compound  space group  case  theory  remark  result
ordered Cd$_{0.75}$Zn$_{0.25}$Ce$_2$Se$_4$  #160  -  ML-r²SCAN+rVV10  -  ΔH$_f$ -1.75 eV/atom
Gd$_2$O$_4$Sr  #227  -  ML-r²SCAN and HSE06  -  clamped-ion dielectric permittivity ε(∞) 3.48
LaO$_4$W (11-1)  #15  -  ML-r2SCAN  -  γ$_{surf}$ 0.88 J/m²
IrTe$_2$ contact to Si(111)  -  -  ML-r2SCAN  -  interfacial energy per unit area (γ$_{int}$) 0.12 J/m²
Al$_{0.125}$Ga$_{0.875}$As/Al$_{0.3125}$Ga$_{0.6875}$P heterojunction (substrate: GaAs(001))  -  -  ML-HSE06 with spin–orbit coupling  this method failed a lab check  valence band offset ΔE$_v$ (positive if lower in Al$_{0.3125}$Ga$_{0.6875}$P) 0.41 eV
silver containing dissolved lanthanum at 850 kelvin  -  -  ML-r2SCAN  -  grain boundary segregation free energy -0.88 eV
Al  Fm-3m  dilute Ag solute  ML-r2SCAN  -  solution enthalpy referenced to the pure solute element 0.21 eV
Si$_5$Sr$_3$Tm$_2$  #71  -  ML-PBEsol  4f levels left out  predicted E$_g$ 0.00 eV
GeS  Pnma  Ge and S on each other's sites, charge: 0  ML-r²SCAN+rVV10  -  E$_f$ (close antisite pair) 2.82 eV
AlAsCd$_2$Se$_4$ (101)  #121  from the bulk band edges  ML-r²SCAN+rVV10  -  ionization potential (IP) 5.39 eV
L12 ThRh$_3$(100) on top of trigonal SiO$_2$(10-10)  -  -  ML-r²SCAN+rVV10  this method failed a lab check  work per unit area to separate the interface into two free surfaces 3.12 J/m²
O$_9$Rb$_2$Si$_3$Ti  #57  -  ML-HSE06  -  predicted E$_g$ 5.45 eV